ML estimates for possibly hypothetical materials (not simulated directly)

amorphous SiO2–HfO2 dielectric stack incorporating a layer of Rb–Zr–O with cation fractions of 50% Rb and 50% Zr by ML-r2SCAN (remark: a learned potential made the glass; this method failed a lab check; the HfO2 is largely crystalline) => threshold shift -1.154 V
hexagonal Sc3Ni13B2 (space group P6/mmm, no. 191) by ML-r2SCAN => predicted band gap 0.00 eV
RhMoF6 (space group R-3) by ML-r²SCAN+U => hole mass 6.1 m_e
orthorhombic NiLaBO4 (space group Cmcm, no. 63) by ML-r²SCAN+U => bulk modulus 176 GPa